# Neural-network predictions for real and hypothetical materials

We ran ML-r2SCAN+rVV10 on amorphous As67Ga33 oxide (remark: a learned potential made the glass) and found that its Young's modulus of elasticity is 51.7 GPa. We ran ML-r2SCANh on a neutral Ca vacancy in Fr2Ca3Ac2Y6Po16 (space group Cmcm) (Ca-rich) and found that its energy of formation is 4.71 eV.